Approximate values from a learned model for possibly hypothetical materials (not first-principles results)

We ran ML-r²SCAN+U on Bi6Fe2Ti3O18 [Cm] and found that its mh* is 2.89 m₀.